Surrogate-model predictions

1. zinc telluride (ZnTe), substitutional fluorine on the tellurium site neighboring substitutional zirconium on the zinc site: estimated hybrid DFT (HSE06) (remark: shallow levels aren't counted) transition level above valence band (+3/+1) 0.68 eV
2. alpha-quartz SiO2 [No. 154], substitutional boron on the silicon site neighboring substitutional lutetium on the silicon site: surrogate hybrid DFT (HSE06) (remark: shallow levels aren't counted) transition level above valence band (-1/-2) 3.86 eV
3. 4H-SiC [P63mc], Ba on C's site next to Zr on Si's site: surrogate hybrid DFT (HSE06) (remark: shallow levels aren't counted) transition level above valence band (0/-1) 2.1 eV
4. cuprite (Cu2O), substitutional arsenic on the copper site neighboring the copper vacancy: estimated hybrid DFT (HSE06) (remark: shallow levels aren't counted) transition level above valence band (0/-1) 1.66 eV
5. calcium fluoride (CaF2) [No. 225], substitutional tin on the calcium site neighboring the hydrogen interstitial: surrogate hybrid DFT (HSE06) binding energy (positive if they attract) (Fermi level at the conduction band's bottom) -0.11 eV
6. rutile TiO2 [P42/mnm], Al on Ti's site next to Se on O's site: surrogate hybrid DFT (HSE06) (remark: shallow levels aren't counted) transition level above valence band (+1/-1) 1.34 eV
7. tetragonal SrTiO3 [I4/mcm], Ca on Sr's site next to Ge on Sr's site: estimated hybrid DFT (HSE06) (remark: shallow levels aren't counted) transition level above valence band (0/-2) 3.35 eV
8. zinc-blende SiGe [F-43m], N on Ge's site next to P on Ge's site, an ordered alloy: surrogate hybrid DFT (HSE06) (remark: shallow levels aren't counted) transition level above valence band (+2/+1) 0 eV
9. beta-Si3N4 [No. 176], substitutional hafnium on the silicon site neighboring substitutional rhenium on the silicon site: ML-predicted hybrid DFT (HSE06) binding energy (positive if they attract) (Hf_Si(-1) + Re_Si(-1) → Hf_Si–Re_Si(-2)) 0.68 eV
10. α-BeO, substitutional zinc on the beryllium site neighboring the chromium interstitial: ML-predicted hybrid DFT (HSE06) binding energy (positive if they attract) (Zn_Be(0) + Cr_i(+3) → Zn_Be–Cr_i(+3)) 0.14 eV
11. α-Al2O3, substitutional copper on the aluminum site neighboring substitutional indium on the aluminum site: surrogate hybrid DFT (HSE06) binding energy (positive if they attract) (Cu_Al(-2) + In_Al(0) → Cu_Al–In_Al(-2)) 0.16 eV
12. zinc selenide (ZnSe), migration of the tin interstitial, q=+1: ML-estimated DFT (r2SCAN) migration barrier 0.85 eV
13. HfSiO4 [I41/amd], Ti migration by the interstitial mechanism, zircon-type, charge +1: ML-DFT (r2SCAN) migration barrier 0.68 eV
14. Ge, substitutional zinc impurity neighboring a single vacancy: surrogate hybrid DFT (HSE06) binding energy (positive if they attract) (Fermi level at mid-gap) 0.74 eV
15. aluminum nitride (AlN), substitutional iron on the aluminum site neighboring substitutional silicon on the aluminum site: ML-estimated hybrid DFT (HSE06) binding energy (positive if they attract) (between neutral defects) 2.9 eV
16. indium phosphide (InP), indium vacancy neighboring the lithium interstitial: ML-predicted hybrid DFT (HSE06) binding energy (positive if they attract) (v_In(-2) + Li_i(+1) → v_In–Li_i(-1)) 1.09 eV
17. monoclinic HfO2 [No. 14], substitutional manganese on the hafnium site neighboring substitutional yttrium on the hafnium site: estimated hybrid DFT (HSE06) (remark: shallow levels aren't counted) transition level below conduction band (0/-1) 4.36 eV
18. cubic CeO2, substitutional fluorine on the oxygen site neighboring substitutional zinc on the cerium site: ML-estimated hybrid DFT (HSE06) binding energy (positive if they attract) (F_O(+1) + Zn_Ce(+1) → F_O–Zn_Ce(+2)) 0.35 eV
19. gallium antimonide (GaSb), migration of the tin interstitial, q=+1: ML-estimated DFT (r2SCAN) migration barrier 1 eV
20. gallium arsenide (GaAs), substitutional fluorine on the arsenic site neighboring substitutional fluorine on the arsenic site: ML-predicted hybrid DFT (HSE06) binding energy (positive if they attract) (Fermi level at the valence band's top) -0.34 eV
21. monoclinic ZrO2 [P21/c], interstitial Co next to interstitial Mn: ML-hybrid DFT (HSE06) (remark: shallow levels aren't counted) transition level above valence band (-1/-2) 4.94 eV
22. BN [No. 216], substitutional tantalum on the boron site neighboring the nitrogen vacancy: ML-predicted hybrid DFT (HSE06) binding energy (positive if they attract) (Ta_B(-1) + v_N(-1) → Ta_B–v_N(-2)) 5.71 eV
23. gallium nitride (GaN), substitutional scandium on the gallium site neighboring the cobalt interstitial: estimated hybrid DFT (HSE06) (remark: shallow levels aren't counted) transition level above valence band (+3/+2) 0.1 eV
24. zircon-type ZrSiO4, substitutional molybdenum on the zirconium site neighboring a zirconium-on-silicon antisite: ML-hybrid DFT (HSE06) (remark: shallow levels aren't counted) transition level below conduction band (+1/0) 3 eV